Be5CuI12 (C2, monoclinic)
functional: ML-DD-RSH-CAM with spin-orbit coupling
estimated E_gap: 2.5 eV

Cr3Te4(100) (I-43m, cubic)
functional: ML-RPBE
carbon adsorption energy calculated with the RPBE functional: 3.9 eV

SrCrO4·2H2O (C2/c)
functional: ML-r2SCAN and r2SCAN+rVV10
high-frequency relative permittivity: 3.0

Pt (Fm-3m, cubic), cobalt dissolved at low concentration
functional: ML-r2SCAN
dissolution energy from the elemental solute: -0.6 eV

BaGeSiS4 (I-4)
functional: ML-r2SCAN+rVV10
bulk modulus B: 31 GPa

Mg4Y4CaBaC6 (Pm, monoclinic)
functional: ML-r2SCAN
bulk modulus B: 60 GPa

Si3Pd on amorphous ZrO2
functional: ML-r2SCAN
remark: a learned potential made the glass; this method failed a lab check
effective workfunction Φ_eff: 3.8 eV

W4MoNb3Se4S12 (P4/mmm, tetragonal)
functional: ML-r2SCAN+rVV10
plasma frequency: 1.5 eV

Mn14Ge6As2Pt5 (I4/mmm)
functional: ML-r2SCAN
plasma frequency: 2.5 eV

melt-quenched amorphous Ga21Ge37Te42
functional: ML-r2SCAN
remark: a learned potential made the glass
static k value: 21

PdRb2Si2 (Cmcm, orthorhombic)
functional: ML-r2SCAN+rVV10
effective hole mass: 0.7 mₑ

PuSrAg2Br8 (P-1, triclinic)
functional: ML-r2SCAN+rVV10
effective hole mass: 2.6 mₑ

R3m MoS2(0001) on P21/c Ba2Bi2O5(100)
functional: ML-r2SCAN+rVV10 with HSE06 band edges
valence-band edge of MoS2 above that of Ba2Bi2O5: 0.2 eV

Cu6Pd12Ge(21-31) (R-3, rhombohedral)
functional: ML-r2SCAN
specific surface energy: 1.6 J/m²

melt-quenched amorphous AlZrOxNy (Al:Zr = 62:38, O:N = 50:50)
functional: ML-r2SCAN+rVV10
remark: a learned potential made the glass
E: 165 GPa

ZnSrS2 (Pca2_1, orthorhombic)
functional: ML-HSEsol
high-frequency relative permittivity: 4.9